Machine-learning estimates, not calculations

- film of NiSb(10-10) on In2Ge2O7(010): ML-r2SCAN+rVV10 (remark: this method failed a lab check: work of separation) interfacial work of separation 0.8 J/m2